Estimated by a model fitted to DFT

formula & functional & interfacial work of separation [J/m^2] \\
\hline
Pm-3m VTc (110) on P6$_3$/m Nb$_3$S$_4$ (10-10) & surrogate r2SCAN+rVV10 & 2.38 \\
Pm-3m TmMg (100) on Pm-3m HoRh (110) & surrogate r2SCAN+rVV10 & 2.55 \\